Estimated by a model fitted to DFT

Crystal & Method & Work of separation [J/m²] \\
\hline
α-Ga(100)/hexagonal La(0001) junction & surrogate r2SCAN+rVV10 & 2.5 \\
trigonal Ho₂O₂Se(0001)/tetragonal Bi₂O₂Se(112) junction & surrogate r2SCAN+rVV10 & 0.7 \\